About these data: all values are estimated by a machine-learned model of the named method and are neither calculated nor measured. Some random noise has been added.

Evaluating the dopant segregation energy (positive if the dopant prefers the semiconductor interior to every interface site) for an extra Cu atom between lattice sites where HfMo2 (relaxed from COD 1522747) meets silicon(110) (remark: an idealized interface) with ML-r²SCAN gives about -2.5 eV.
Next is osmium(0001)/ZrO2-terminated barium zirconate (001) (cubic perovskite structure) with 5.7 atoms of Cl per square nanometre between film and substrate (remark: this method failed a lab check: a work of adhesion's change between two substrates), where ML-r2SCAN+rVV10 puts the film-substrate work of separation (including relaxation, with the impurity remaining on the surface where it is more stable) at 0.48 J/m^2.
The value we adopt for the ML-HSE06 pair binding energy (positive if bound) for neutral defects of the Cl_O–Sb_O center in beta-Ga2O3 is about 0.62 eV.
The predicted pair binding energy (neutral pair from neutral constituents, positive means attraction) for the C-F pair (CO–FO) in tetragonal germanium oxide, using ML-HSE06, is about 1.96 eV.
Property: binding energy (positive if they attract) (between neutral defects); system: Bi on Ge's site next to Br on Ge's site in zinc-blende SiGe (F-43m, an ordered alloy); ML-HSE06 value: about 0.7 eV.
Applied to Fe on Si's site next to Hf on Si's site in diamond cubic Si (Fd-3m), ML-HSE06 gives the complex binding energy (neutral defects, positive if bound) as about 1.44 eV.
The binding energy E_b (neutral pair from neutral constituents, isolated defects minus complex) obtained with ML-HSE06 for a substitutional Pt impurity at the Cd site complexed with a substitutional N impurity at the Te site in cadmium telluride (CdTe) is 1.00 eV.
In this work, the segregation energy (final minus initial energy as the dopant leaves the semiconductor interior for the best interface site) for one P atom in place of a host Si atom at the buried interface of strontium-covered SiGe(001) (remark: an idealized interface) at the ML-r²SCAN level is -2.0 eV.
[ML-HSE06] The association energy for neutral pair from neutral constituents (positive = bound) for Nb on Si's site next to Zn on Si's site in diamond cubic Si (Fd-3m) is 1.6 eV.
As for a vacancy with two Ga and one Sb on neighbouring lattice sites in α-germanium (remark: all defects neutral), the total vacancy-dopant binding energy with ML-HSE06 comes out at about 2.9 eV.
Using ML-r²SCAN, we find that the work of separation (relaxed separated slabs minus the joined interface, per unit area, with the impurity on its preferred side) for the copper(111)/Sc-terminated scandium diboride (0001) (aluminium diboride structure) interface after the addition of a sheet density of 3.9e14 Cl atoms per cm² (remark: not checked against measurements) is about 0.79 J/m^2.
For a Sr–Co defect pair (SrHf–CoHf) in monoclinic hafnium dioxide, the binding energy (positive if they attract) (between neutral defects) at the ML-HSE06 level of theory is 0.5 eV.
Note that the ML-r²SCAN impurity-modified work of separation for copper(001) on tantalum(V) nitride (110) (pseudobrookite structure) with 10.7 atoms/nm² of F where the two meet (remark: not checked against measurements) is 0.8 J/m^2.
For the pairing energy for neutral pair from neutral constituents (positive = bound) for Pt on Ge's site next to interstitial Cr in diamond-cubic Ge (Fd-3m), the ML-HSE06 value is about 1.7 eV.
The ML-HSE06 sequential binding energy (energy with which the preformed neutral cluster holds one further neutral interstitial) for a single Se2V defect in α-germanium with an interstitial F atom attached is 1.81 eV.
